Estimates for ideal, clean interfaces

Formula & Theory & Remark & Result \\
\hline
hexagonal Ti$_5$Si$_3$(10-10)/α-Ti$_3$SiC$_2$(0001) interface & ML-predicted r2SCAN+rVV10 & - & work of interfacial separation 4.35 J/m2 \\
Fm-3m Li2S(111) on Cmcm BaCu4S3(010) & ML-predicted r2SCAN+rVV10 & - & work of interfacial separation 0.54 J/m2 \\
TiSi$_2$(111) (Fddd)/orthorhombic MoP$_2$(010) interface & ML-predicted r2SCAN+rVV10 & - & work of interfacial separation 1.78 J/m2 \\
hexagonal ZrB$_2$(10-11)/zinc-blende AlSb(110) interface & ML-predicted r2SCAN+rVV10 & this method failed a lab check: work of separation & work of interfacial separation 1.75 J/m2 \\
tetragonal VNi$_3$(101)/cubic GaP(111)B interface & ML-predicted r2SCAN+rVV10 & this method failed a lab check: work of separation & work of interfacial separation 3.61 J/m2 \\
bcc Cr(111)/chalcopyrite AgAlTe$_2$(110) interface & ML-predicted r2SCAN+rVV10 & this method failed a lab check: work of separation & work of interfacial separation 1.83 J/m2 \\
P21/m ZrTe3(001) on P63/mcm Zr5Al3C(10-11) & ML-predicted r2SCAN+rVV10 & - & work of interfacial separation 1.86 J/m2 \\
rhombohedral YOF(0001)/cubic CdTe(100) interface & ML-predicted r2SCAN+rVV10 & - & work of interfacial separation 0.27 J/m2 \\
monoclinic ZnWO$_4$(010)/cubic CsHgF$_3$(110) interface & ML-predicted r2SCAN+rVV10 & - & work of interfacial separation 0.57 J/m2 \\
tetragonal AgAlSe$_2$(101)/cubic TiNiSn(110) interface & ML-predicted r2SCAN+rVV10 & - & work of interfacial separation 1.58 J/m2 \\
hexagonal Ta$_5$N$_6$(0001)/hexagonal AuSn(10-11) interface & ML-predicted r2SCAN+rVV10 & - & work of interfacial separation 2.24 J/m2 \\
cubic Ir(111)/hexagonal ZnO(10-10) interface & ML-predicted r2SCAN+rVV10 & this method failed a lab check: work of separation & work of interfacial separation 1.86 J/m2 \\
cubic Mg$_2$Sn(111)/hexagonal BaAgSb(0001) interface & ML-predicted r2SCAN+rVV10 & - & work of interfacial separation 0.89 J/m2 \\
orthorhombic LaInO$_3$(110)/chalcopyrite MgGeP$_2$(100) interface & ML-predicted r2SCAN+rVV10 & - & work of interfacial separation 1.73 J/m2 \\
tetragonal NbP(101)/hexagonal CdS(10-10) interface & ML-predicted r2SCAN+rVV10 & this method failed a lab check: work of separation & work of interfacial separation 1.44 J/m2 \\
orthorhombic ZrGe$_2$(001)/C49 ZrSi$_2$(001) interface & ML-predicted r2SCAN+rVV10 & - & work of interfacial separation 3.23 J/m2 \\
bcc W(110)/orthorhombic GeF$_2$(101) interface & ML-predicted r2SCAN+rVV10 & this method failed a lab check: work of separation & work of interfacial separation 1.26 J/m2 \\
Fm-3m La(111) on Fm-3m Au(111) & ML-predicted r2SCAN+rVV10 & - & work of interfacial separation 3.01 J/m2 \\
La(001) on TiC(001) (rock salt structure) & ML-predicted r2SCAN+rVV10 & this method has passed no lab check, and failed one on pairs that react & work of separation (WoS) 2.17 J/m2 \\
orthorhombic W$_2$C(010)/tetragonal Mo$_5$Si$_3$(101) interface & ML-predicted r2SCAN+rVV10 & - & work of interfacial separation 5.33 J/m2 \\
cubic RhSi(100)/A15 Cr$_3$Si(100) interface & ML-predicted r2SCAN+rVV10 & - & work of interfacial separation 4.39 J/m2 \\
cubic Laves phase PrPt$_2$(100)/hexagonal Mo$_2$GaC(0001) interface & ML-predicted r2SCAN+rVV10 & - & work of interfacial separation 3.81 J/m2 \\
A15 Nb$_3$Te(100)/cubic YPt$_3$(100) interface & ML-predicted r2SCAN+rVV10 & - & work of interfacial separation 4.85 J/m2 \\
tetragonal Sn(101)/rhombohedral RbErO$_2$(10-14) interface & ML-predicted r2SCAN+rVV10 & this method failed a lab check: work of separation & work of interfacial separation 0.66 J/m2 \\